Surrogate-model predictions

compound & theory & remark & ideal work of separation [J/m²] \\
\hline
cubic Ir(111)/tetragonal Bi$_2$MgO$_6$(101) interface & ML-estimated r2SCAN+rVV10 & this method failed a lab check: work of separation & 3.36 \\
cubic Ag(100)/orthorhombic PtGe$_2$(110) interface & ML-estimated r2SCAN+rVV10 & - & 1.62 \\
Fm-3m YH2(110) on Pnma CaTiO3(100) & ML-estimated r2SCAN+rVV10 & this method failed a lab check: work of separation & 1.86 \\
cubic Au(100)/hexagonal InGaO$_3$(11$\bar{2}$0) interface & ML-estimated r2SCAN+rVV10 & this method failed a lab check: work of separation & 1.16 \\
tetragonal TiH$_2$(101)/trigonal Ba$_3$MgNb$_2$O$_9$(01$\bar{1}$1) interface & ML-estimated r2SCAN+rVV10 & this method failed a lab check: work of separation & 1.17 \\
orthorhombic Cu$_3$Al(021)/hexagonal CaAgP(10$\bar{1}$0) interface & ML-estimated r2SCAN+rVV10 & this method failed a lab check: work of separation & 2.13 \\
hexagonal Zr$_5$Ge$_3$(0001)/hexagonal Nb$_2$GaC(0001) interface & ML-estimated r2SCAN+rVV10 & - & 4.12 \\
P6/mmm TaB2(10-11) on Fd-3m Ge(110) & ML-estimated r2SCAN+rVV10 & this method failed a lab check: work of separation & 1.99 \\
orthorhombic V$_2$C(110)/cubic DyH$_2$(110) interface & ML-estimated r2SCAN+rVV10 & - & 3.09 \\
tetragonal WSi$_2$(110)/tetragonal CaZnF$_4$(001) interface & ML-estimated r2SCAN+rVV10 & this method failed a lab check: work of separation & 0.84 \\
CuZn(110) on C(001) (diamond structure) & ML-estimated r2SCAN+rVV10 & this method failed its lab check & 2.87 \\
cubic Ni$_3$Si(100)/cubic HfN(100) interface & ML-estimated r2SCAN+rVV10 & - & 3.66 \\
hexagonal Re(0001)/hexagonal Pd$_2$Si(11$\bar{2}$1) interface & ML-estimated r2SCAN+rVV10 & - & 4.24 \\
orthorhombic ZrSi(001)/cubic CdS(110) interface & ML-estimated r2SCAN+rVV10 & this method failed a lab check: work of separation & 1.39 \\
Pm-3m CoAl(110) on Fm-3m Th(110) & ML-estimated r2SCAN+rVV10 & - & 2.86 \\
hexagonal GaN(0001)A/trigonal ZrS$_2$(0001) interface & ML-estimated r2SCAN+rVV10 & - & 1.4 \\
tetragonal WB(001)/tetragonal BaNb$_4$O$_6$(001) interface & ML-estimated r2SCAN+rVV10 & - & 1.64 \\
cubic TiIr$_3$(111)/cubic CoSi(111) interface & ML-estimated r2SCAN+rVV10 & - & 4.45 \\
Immm LiC(101) on P-4m2 HgCdTe2(100) [zincblende (110)] & ML-estimated r2SCAN+rVV10 & - & 0.33 \\
hexagonal Os(0001)/cubic InP(111)B interface & ML-estimated r2SCAN+rVV10 & this method failed a lab check: work of separation & 3.39 \\
TaN(10$\bar{1}$1) [P$\bar{6}$2m]/cubic HfO$_2$(110) interface & ML-estimated r2SCAN+rVV10 & this method failed a lab check: work of separation & 2.18 \\
cubic Nb(110)/orthorhombic FeSe$_2$(101) interface & ML-estimated r2SCAN+rVV10 & this method failed a lab check: work of separation & 3.06 \\
P42/mnm RuO2(100) on Pm-3m VIr3(110) & ML-estimated r2SCAN+rVV10 & - & 3.43 \\
Fd-3m SrPd2(100) on Pnma FeB(210) & ML-estimated r2SCAN+rVV10 & - & 2.53 \\